Surrogate-model predictions for known or invented materials:

When Ag3AlSb8 [R-3] is calculated with ML-DFT (r2SCAN), the small-sphere absorption in water over the 700–1350 nm range is 3.25 μm²/μm³. When GePdYb [Imm2] is calculated with ML-DFT (r2SCAN), the small-sphere absorption in water over the 700–1350 nm range is 6.97 μm²/μm³. When GaPd2Si [P2_1/c] is calculated with ML-DFT (r2SCAN), the small-sphere absorption in water over the 700–1350 nm range is 5.23 μm²/μm³. We ran ML-DFT (r2SCAN) on Au3Co5MgSb3Zn7 [P-3m1] and found that its small-sphere absorption in water over the 700–1350 nm range is 4.74 μm²/μm³. We ran ML-DFT (r2SCAN) on NiRuSn4 [I4/mcm] and found that its small-sphere absorption in water over the 700–1350 nm range is 5.58 μm²/μm³. When B2CuGe [I4/mmm] is calculated with ML-DFT (r2SCAN), the small-sphere absorption in water over the 700–1350 nm range is 4.95 μm²/μm³. We ran ML-DFT (r2SCAN) on Ag3Mg3Sn [P6_3/m] and found that its small-sphere absorption in water over the 700–1350 nm range is 2.91 μm²/μm³. We ran ML-DFT (r2SCAN) on Ag3Au3CuHf4P [P2_1/m] and found that its small-sphere absorption in water over the 700–1350 nm range is 5.16 μm²/μm³. We ran ML-DFT (r2SCAN) on Cu4Ga3 [R-3] and found that its small-sphere absorption in water over the 700–1350 nm range is 3.24 μm²/μm³. We ran ML-DFT (r2SCAN) on RhMg14Ni [I4/mmm] and found that its small-sphere absorption in water over the 700–1350 nm range is 2.76 μm²/μm³. We ran ML-DFT (r2SCAN) on Cu2GaPt4Y [R-3m] and found that its small-sphere absorption in water over the 700–1350 nm range is 4.39 μm²/μm³. We ran ML-DFT (r2SCAN) on GePd3Si2 [P6_3/mmc] and found that its small-sphere absorption in water over the 700–1350 nm range is 5.36 μm²/μm³. We ran ML-DFT (r2SCAN) on U3Nb13Zn3Mo5 [I4/mcm] and found that its small-sphere absorption in water over the 700–1350 nm range is 3.28 μm²/μm³. When Mo3PdTi4 [Pmmm] is calculated with ML-DFT (r2SCAN), the small-sphere absorption in water over the 700–1350 nm range is 3.95 μm²/μm³. When Ag2Pt2SbSn [C2/m] is calculated with ML-DFT (r2SCAN), the small-sphere absorption in water over the 700–1350 nm range is 4.77 μm²/μm³. When FeTiAsSe2 [C2/m] is calculated with ML-DFT (r2SCAN), the small-sphere absorption in water over the 700–1350 nm range is 4.72 μm²/μm³. When CoMgSb [P4/nmm] is calculated with ML-DFT (r2SCAN), the small-sphere absorption in water over the 700–1350 nm range is 9.1 μm²/μm³. We ran ML-DFT (r2SCAN) on Ir2MnRhSn2Ti2 [P-4m2] and found that its small-sphere absorption in water over the 700–1350 nm range is 4.63 μm²/μm³. When LaRu6Y2 [Pm-3n] is calculated with ML-DFT (r2SCAN), the small-sphere absorption in water over the 700–1350 nm range is 3.01 μm²/μm³. When Rh3Sc2Si [R-3m] is calculated with ML-DFT (r2SCAN), the small-sphere absorption in water over the 700–1350 nm range is 4.11 μm²/μm³. We ran ML-DFT (r2SCAN) on Ga2Mo7N4Zr7 [P2/m] and found that its small-sphere absorption in water over the 700–1350 nm range is 4.28 μm²/μm³. When Ca2Cu2Sr3 [C2/m] is calculated with ML-DFT (r2SCAN), the small-sphere absorption in water over the 700–1350 nm range is 6.31 μm²/μm³. We ran ML-DFT (r2SCAN) on O3W5 [P4/mmm] and found that its small-sphere absorption in water over the 700–1350 nm range is 4.27 μm²/μm³. We ran ML-DFT (r2SCAN) on Au3Si [Imm2] and found that its small-sphere absorption in water over the 700–1350 nm range is 3.70 μm²/μm³.